formula; space group; theory; max. plasma freq. [eV]
CaMgCoAl2 intermetallic; Imm2; ML-r²SCAN; 4.33
FeAg intermetallic; P4/mmm; ML-r²SCAN; 7.06
TiCr3Au12 intermetallic; P4/mmm; ML-r²SCAN; 4.32
Pt6AgZn12; R-3; ML-r²SCAN; 5.70
Ag3 Ba4 Cu1 In4 P2; Cmmm; ML-r²SCAN; 3.44
Cr2N (chromium nitride); Cmcm; ML-r²SCAN; 2.97
Sr2MnPt4Ge3; P-4m2; ML-r²SCAN; 3.68
Ca14Mg2GaAg9 intermetallic; C2/m; ML-r²SCAN; 3.16